Note: every value here is a machine-learned estimate of the named method's result; none was calculated or measured. Some random noise has been added.

The ML-predicted r2SCAN meta-GGA number for the segregation energy (best interface site versus semiconductor bulk, negative values favour pile-up) of the ZrPt3/germanium(110) heterointerface hosting Pd at an interstitial site (remark: an idealized interface) is about -1.83 eV.
The value we adopt for the ML-predicted r2SCAN meta-GGA best-site segregation energy (interface minus semiconductor interior) of a single Sb atom replacing Si sitting between the Y2In film and the silicon(111) surface (remark: an idealized interface) is -0.6 eV.
Note on the Co interstitial at the junction of trinickel silicide and SiGe(100) (remark: an idealized interface): interface segregation energy (referenced to the dopant inside the semiconductor, negative if the best interface site attracts it) with ML-predicted r2SCAN meta-GGA is -2.8 eV.
Next is interstitial Zr at the junction of HfGe (FeB type) and silicon(100) (remark: an idealized interface), where ML-predicted r2SCAN meta-GGA puts the dopant segregation energy (best interface site relative to the semiconductor interior, negative if the interface is preferred) at about -3.4 eV.
